# Values estimated by a neural network for possibly hypothetical materials (not simulated directly)

| formula | symmetry | case | method | remark | result |
|---|---|---|---|---|---|
| orthorhombic BaIn4Te7 | Pmn21 | In vacancy (V_In), optimal growth conditions for forming the defect | ML-r2SCAN with HSE06 band edges | further charges may be stable | formation energy at the VBM for charge state +2 0.99 eV |
| ZnCdF4 | Cmmm | - | ML-r2SCAN+U | - | predicted smallest direct band-gap energy Eg,dir 3.88 eV |
| orthorhombic BaYNi2Sn4 | Amm2 | - | ML-r2SCAN meta-GGA | - | visible light transmission (VLT) through a 10 nm film 30.1 % |
| ruthenium diphosphide (010) (Pnnm)/molybdenum disulfide (0001) (P63/mmc) heterojunction | - | - | ML-r2SCAN+rVV10 with HSE06 band edges | - | CBO (RuP2 − MoS2) -0.82 eV |